Estimates for ideal, clean interfaces

ML-r2SCAN+rVV10 run on cubic yttrium antimonide (100)/orthorhombic vanadium monoboride (010) junction finished: work of separation = 3.25 J/m²